A fitted model's guesses for known or invented materials.

Calculations on the interface of AlₓGa₁₋ₓSb (x = 0.4375) with AlₓGa₁₋ₓSb (x = 0.125) on InP(001) with ML-HSE06 + SOC (remark: this method failed a lab check) yield a CBO (second layer − the first layer) of -0.01 eV. With ML-r2SCAN+rVV10, we obtain for a (010)-oriented monoclinic AgCdInS₃ surface in Cc an E_vac − E_VBM of 6.03 eV. With ML-r2SCAN, we obtain for melt-quenched amorphous Ta₄₃Sr₅₇ (remark: a learned potential made the glass) a ρ of 5.85 g cm⁻³. With ML-r2SCAN, we obtain for PbY2S4 in Cmcm (temperature: 300) a lattice contribution to the thermal conductivity at room temperature (directional average, single isotope per element, r2SCAN + BTE) of 1.15 W m⁻¹ K⁻¹. Calculations on CsCdAuS2 in Cmme with ML-r2SCAN+rVV10 yield an electron band mass of 0.45 m_0. Calculations on crystalline Tc on amorphous HfO2 with 2 O/nm² between them with ML-r2SCAN (remark: a learned potential made the glass; this method failed a lab check) yield an effective workfunction Φ_eff of 4.40 eV. With ML-r2SCAN, we obtain for orthorhombic HgGaF₅·2H₂O in Imma a static k value of 7.7. Calculations on glassy 30.2Ta₂O₅–37.4HfO₂–13.7Nb₂O₅–18.7SiO₂ (mol%) with ML-r2SCAN (remark: a learned potential made the glass) yield a dielectric constant κ (static) of 15.6. With ML-r2SCAN, quasi-harmonic to first order, we obtain for HfSn2O6 in Cmmm a r2SCAN-calculated average linear thermal expansivity at room temperature of 3.2 10⁻⁶/K. With an ML model of a dielectric-dependent hybrid + SOC, we obtain for KNbO3/PbTiO3 on NdGaO3(001) (remark: this method failed a lab check) a VBO (first layer − the second layer) of -1.23 eV. With ML-r2SCAN+rVV10, we obtain for tetragonal Rb₄InBr₅ in I4 a modulus of rigidity of 6.4 GPa. With ML-r2SCAN with HSE06 band edges, we obtain for Li on Sr's site in Sr2SnO4 in I4/mmm (remark: further charges may be stable) a (0/1-) level relative to the valence band maximum of 1.17 eV. Calculations on V_In migration in orthorhombic BaIn₄O₇ in Cmcm (ion charge: 2, path: the easiest) with ML-r2SCAN on a learned potential's paths yield an activation barrier for hopping of 1.55 eV. With ML-r2SCAN, we obtain for amorphous Mo31Ta48B21 (remark: a learned potential made the glass) a formation energy per atom (E_form) of -0.03 eV per atom. Calculations on Ta₂Se/ML ZrS₃ with ML-r2SCAN+rVV10 yield a work of separation without relaxation of 0.35 J m-2. With ML-r2SCANh, we obtain for tetragonal Ag₂FeI₄ in I4̄2m a static k value of 6.08.